Values estimated by a neural network for real and hypothetical materials.

Task: estimate the ML-r2SCAN result for Pd5B2 in contact with Cd2SeTe(110).
Answer: energy per unit interface area 0.65 J/m²

Task: estimate the ML-r2SCAN result for YGe in contact with boron arsenide (001).
Answer: energy per unit interface area -0.01 J/m²

Task: estimate the ML-r2SCAN result for yttrium diboride in contact with gallium antimonide (100).
Answer: energy per unit interface area 0.60 J/m²

Q: What does ML-r2SCAN give for Sc3CoC4 in contact with In2AsP(110)?
A: The energy per unit interface area is -0.15 J/m².

Q: What does ML-r2SCAN give for CoGa3 in contact with α-Ga2O3(11-20)?
A: The energy per unit interface area is 1.04 J/m².

Q: What does ML-r2SCAN give for palladium monosilicide in contact with aluminum phosphide (001)?
A: The energy per unit interface area is 0.91 J/m².

Task: estimate the ML-r2SCAN result for TaPd2 on CdSe(10-10).
Answer: energy per unit interface area 0.81 J/m²

Q: What does ML-r2SCAN give for erbium monosilicide in contact with 3C-SiC(110)?
A: The energy per unit interface area is 2.21 J/m².

Task: estimate the ML-r2SCAN result for Pd5B2 in contact with gallium arsenide (100).
Answer: energy per unit interface area 0.64 J/m²

Q: What does ML-r2SCAN give for MgAu in contact with beryllium telluride (001)?
A: The energy per unit interface area is 0.34 J/m².

Q: What does ML-r2SCAN give for scandium dodecaboride in contact with CdZnTe2(001)?
A: The energy per unit interface area is 1.59 J/m².

Q: What does ML-r2SCAN give for Pt3Pb in contact with silicon(111)?
A: The energy per unit interface area is -2.36 J/m².